Estimates for ideal, clean interfaces

Crystal  Functional  Remark  Interfacial work of separation [J/m²]
anti-ThCr2Si2-type Gd2BiO2(001) deposited on trigonal Sm2O2S(0001)  ML-r²SCAN+rVV10  this method failed a lab check: work of separation  1.75
TaN(11-20) (P-6m2) deposited on α-SeO2(100)  ML-r²SCAN+rVV10  this method failed a lab check: work of separation  3.67
orthorhombic AlO2H(100) deposited on orthorhombic AlTaO4(001)  ML-r²SCAN+rVV10  -  2.09
Mg(0001) on SiC(11−20) (4H structure)  ML-r²SCAN+rVV10  this method failed its lab check  2.21